Estimates, from a fitted model

Specification: ML-estimated Young modulus of Ru13B126, 450 gigapascals

Specification: ML-estimated band gap E_g of GdZnInO4, 3.39 electron volts

Specification: ML-estimated elastic stiffness c_44 of Tb2Sn2S7, 39 GPa

Specification: ML-estimated band gap E_g of Na4Ba3O5, 3.90 electron volts

Specification: ML-estimated band gap E_g of BSb0.88P0.12, 1.54 electron volts

Specification: ML-estimated lattice constant c of NaCe3GeS7 (space group P6_3), 6.30 Å

Specification: ML-estimated volume per atom of CaSrHfSnO6 (F-43m), 12.7 Å^3

Specification: ML-estimated formation enthalpy of InCl3, -1.43 eV atom⁻¹

Specification: ML-estimated room-temperature thermal conductivity of Fe2Cd3Si3O12 (Ia-3d), 6.8 W m⁻¹ K⁻¹

Specification: ML-estimated band gap E_g of As2CoS4 (space group Fd-3m), 1.37 electron volts

Specification: ML-estimated volume per atom of Dy2FeH6, 9.4 Å^3

Specification: ML-estimated band gap E_g of PbBiO1.3N0.7Cl, 1.99 electron volts